Estimates, from a fitted model

For each compound: ML-estimated energy gap [eV]; ML-estimated heat of formation [eV/atom]
LiYPt₂S₆: 1.3 -1.00
ordered LiSe₀.₅S₁.₅ (P2₁/c, monoclinic): 2.2 -0.75
SnFeS₂: 0.78 -0.51
Hf₀.₀₇Ti₀.₉₃Se₂: 0.08 -1.23
Gd₄AlSbTe₉: 0.68 -1.17
YbAg3Bi6P2O17: 2.7 -1.71
RbCdOsCl₇: 1.9 -1.18
Cs₃H₉Bi₂: 2.1 -0.14
Sr₀.₀₃Ba₀.₉₇Ag₂SnSe₄: 1.4 -0.83
Rb6Sb9Ag11S22: 2.1 -0.48
Ge0.2Si0.8C: 2.8 -0.29
SrMo1.94Cr0.06P4O14: 2.8 -2.52
KNi₂GaO₄: 2.7 -1.66
CaLa₂CuO₅: 2.1 -3.01
MgSnAs2: 1.1 -0.37
GeS₀.₆₇Se₀.₃₃ (Pnma, orthorhombic): 1.4 -0.34
ScAgS2: 2.1 -1.43
LiCo₁.₈Cu₁.₂TiSe₄ (P4̄3m, cubic): 1.1 -0.72
F-43m Al7N3As4: 1.5 -0.83
K7BaFePd3F24: 2.3 -2.50
SrGaAgTe₂Se: 1.3 -0.94
Ba₂MnIn₈Bi₄Se₂₁: 1.1 -0.73
In₀.₄Ga₀.₇As₀.₆P₀.₃: 1.2 -0.38
Ni₀.₆Zn₀.₄F₂: 6.5 -2.41